Estimated by a model fitted to DFT

formula, method, remark, work of separation [J/m²]
zirconium dodecaboride (111)/tantalum (111), ML-estimated r2SCAN+rVV10, -, 5.7
PdCoO2 (0001)/yttrium monosilicide (010), ML-estimated r2SCAN+rVV10, -, 4.6
iron (100)/Sr3Sn2O7 (100), ML-estimated r2SCAN+rVV10, this method failed a lab check: work of separation, 0.5
titanium trialuminide (001)/hafnium silicate (101), ML-estimated r2SCAN+rVV10, this method failed a lab check: work of separation, 1.6
RbLuSe2 (0001)/palladium thiophosphate (0001), ML-estimated r2SCAN+rVV10, -, 0.6
Nb5Te4 (110)/BaMg2As2 (10-11), ML-estimated r2SCAN+rVV10, this method failed a lab check: work of separation, 0.5
tantalum (110)–antimony trioxide (100) interface, ML-estimated r2SCAN+rVV10, this method failed a lab check: a work of adhesion's change between two substrates, 0.8
P4/mmm TiAl(001) on F-43m ScNiSb(110), ML-estimated r2SCAN+rVV10, this method failed a lab check: work of separation, 3.2
Cu2ZnGeTe4 (001)/potassium aurate (010), ML-estimated r2SCAN+rVV10, -, 0.5
Im-3m Li(100) on Pm-3m SrTiO3(100), ML-estimated r2SCAN+rVV10, this method failed a lab check: work of separation, 1.7
Zn2PN3 (100)/zirconium triselenide (001), ML-estimated r2SCAN+rVV10, -, 0.5
Zr5Al3C (0001)/ThNi2 (0001), ML-estimated r2SCAN+rVV10, -, 4.3
zinc tin arsenide (100)/zinc tin phosphide (100), ML-estimated r2SCAN+rVV10, -, 1.7
nickel germanide (101)/LaZn (110), ML-estimated r2SCAN+rVV10, -, 2.6
tantalum hemicarbide (01-11)/IrGe (001), ML-estimated r2SCAN+rVV10, -, 3.6
antimony (0001)–tellurium dioxide (101) interface, ML-estimated r2SCAN+rVV10, this method failed a lab check: a work of adhesion's change between two substrates, 0.2
Pd7Se4 (010)/lithium cyanamide (101), ML-estimated r2SCAN+rVV10, this method failed a lab check: work of separation, 0.6
P63/mcm Zr5Si3(0001) on P-3m1 Pr2O2Se(0001), ML-estimated r2SCAN+rVV10, this method failed a lab check: work of separation, 1.8
silver (111)–nickel germanide (210) interface, ML-estimated r2SCAN+rVV10, "this method has passed no lab check, and failed one on pairs that react", 1.9
titanium digermanide (010)/indium fluoride (0001), ML-estimated r2SCAN+rVV10, this method failed a lab check: work of separation, 0.8
R-3c NaNO3(10-11) on C2/c Ta2O5(100), ML-estimated r2SCAN+rVV10, -, 0.6
HfRu (110)/yttrium platinum antimonide (110), ML-estimated r2SCAN+rVV10, this method failed a lab check: work of separation, 3.5
titanium nitride (001)–yttrium orthovanadate (110) interface, ML-estimated r2SCAN+rVV10, this method failed a lab check: a work of adhesion's change between two substrates, 1
SrNbO3 (010)/platinum digermanide (010), ML-estimated r2SCAN+rVV10, -, 1.7
Y5Si3 (0001)/YZn (111), ML-estimated r2SCAN+rVV10, -, 2.5
tantalum hemicarbide (01-11)/zirconium dihydride (101), ML-estimated r2SCAN+rVV10, -, 3
Nb5Se4 (110)/germanium (100), ML-estimated r2SCAN+rVV10, this method failed a lab check: work of separation, 1
Fm-3m NiSi2(111) on Fm-3m DyH2(111), ML-estimated r2SCAN+rVV10, -, 2.6
vanadium diboride (10-12)/palladium (100), ML-estimated r2SCAN+rVV10, -, 4.5
Ti5Si4 (001)/NbRu (110), ML-estimated r2SCAN+rVV10, -, 4.2
chrome carbide (001)/thorium monotelluride (110), ML-estimated r2SCAN+rVV10, -, 3.1
Fm-3m Pb(110) on R-3m Ca2PI(0001), ML-estimated r2SCAN+rVV10, this method failed a lab check: work of separation, 0.2